Surrogate-model predictions

R-3m Sb (0001) on P6/mmm MgB2 (10-11) by ML-r²SCAN+rVV10 → work of interfacial separation 0.8 J/m2
Cmcm ZrSi (010) on P-4m2 Si3Ge (112) [diamond structure (110)] by ML-r²SCAN+rVV10 (remark: this method failed a lab check: work of separation) → work of interfacial separation 2.1 J/m2
R-3m RbLuO2 (10-14) on R-3m TlErS2 (0001) by ML-r²SCAN+rVV10 → work of interfacial separation 0.4 J/m2
Fm-3m InTe (110) on P213 CoSi (110) by ML-r²SCAN+rVV10 → work of interfacial separation 1.4 J/m2
Pm-3m Fe4N (111) on Fm-3m Cu (111) by ML-r²SCAN+rVV10 → work of interfacial separation 3.6 J/m2
Pm-3m SmRh(100) on Pm-3m BaSnO3(110) by ML-r²SCAN+rVV10 (remark: this method failed a lab check: work of separation) → work of interfacial separation 3.1 J/m2
P4/mbm Ta3B2(111) on P6/mmm LaZn5(10-10) by ML-r²SCAN+rVV10 → work of interfacial separation 3.8 J/m2
Fdd2 Y3Ge5(001) on R-3m Al4C3(0001) by ML-r²SCAN+rVV10 (remark: this method failed a lab check: work of separation) → work of interfacial separation 0.9 J/m2
P63mc CdS (10-10) on C2/m CuNbO3 (110) by ML-r²SCAN+rVV10 → work of interfacial separation 0.7 J/m2
P4/nmm WO3 (001) on Fm-3m SrO (100) by ML-r²SCAN+rVV10 → work of interfacial separation 0.4 J/m2
Pnma MoGe2 (001) on I4/mcm Zr2Ni (101) by ML-r²SCAN+rVV10 → work of interfacial separation 4 J/m2
P-3m1 Ti2O (01-11) on Pnma PbBr2 (001) by ML-r²SCAN+rVV10 (remark: this method failed a lab check: work of separation) → work of interfacial separation 1.2 J/m2
Fm-3m Ac (111) on Pnma PdSi (101) by ML-r²SCAN+rVV10 → work of interfacial separation 2.6 J/m2
I-4 Ti3Ge (110) on I4/mmm Pt2Si (101) by ML-r²SCAN+rVV10 → work of interfacial separation 3.2 J/m2
R-3m B (10-11) on F-43m GaSb (111)A by ML-r²SCAN+rVV10 → work of interfacial separation 1.8 J/m2
Fd-3m LaPt2 (110) on Pnma Co2Si (100) by ML-r²SCAN+rVV10 → work of interfacial separation 3.3 J/m2
P-3m1 ZrTe2 (0001) on I4/mmm Sr4As2O (001) by ML-r²SCAN+rVV10 (remark: this method failed a lab check: work of separation) → work of interfacial separation 0.6 J/m2
Pm-3m HfRu(111) on Fd-3m C(111) by ML-r²SCAN+rVV10 (remark: this method failed a lab check: work of separation) → work of interfacial separation 6.3 J/m2
P21/c MoO2 (100) on Pnma PtGe (001) by ML-r²SCAN+rVV10 → work of interfacial separation 1.1 J/m2
C2/m Hf2Te (001) on Pm-3m TiRu (111) by ML-r²SCAN+rVV10 → work of interfacial separation 2.5 J/m2
P4/nmm InBi(001) on Ia-3 In2O3(100) by ML-r²SCAN+rVV10 (remark: this method failed a lab check: work of separation) → work of interfacial separation 1 J/m2
Fm-3m Co (111) on P-3m1 Mg3Sb2 (10-11) by ML-r²SCAN+rVV10 (remark: this method failed a lab check: work of separation) → work of interfacial separation 1.7 J/m2
Fm-3m Al (111) on C2/m CoGe (001) by ML-r²SCAN+rVV10 → work of interfacial separation 3.4 J/m2
Im-3m Fe (111) on Pnma Ir2Si (001) by ML-r²SCAN+rVV10 → work of interfacial separation 4.1 J/m2
P213 PtAl(100) on I4/mmm TiH2(101) by ML-r²SCAN+rVV10 → work of interfacial separation 2 J/m2
Fm-3m Rb2Te (111) on Fm-3m Rb2PtCl6 (111) by ML-r²SCAN+rVV10 → work of interfacial separation 0.3 J/m2
P63/mmc Cr2AlC (10-10) on Pm-3m YZn (100) by ML-r²SCAN+rVV10 → work of interfacial separation 2.6 J/m2
P-6m2 TaN(10-11) on P4/mbm V3B2(110) by ML-r²SCAN+rVV10 → work of interfacial separation 5.9 J/m2
Fm-3m Al (111) on Fm-3m Ca (111) by ML-r²SCAN+rVV10 → work of interfacial separation 1.6 J/m2
Pnma Cr3C(011) on Pnma PtSi(101) by ML-r²SCAN+rVV10 → work of interfacial separation 3.9 J/m2
P-43m Cu3TaSe4 (110) on Fm-3m Rb2PbCl6 (110) by ML-r²SCAN+rVV10 → work of interfacial separation 0.3 J/m2
Fm-3m NbC (100) on Cmcm Fe3Al2Si4 (021) by ML-r²SCAN+rVV10 → work of interfacial separation 2.8 J/m2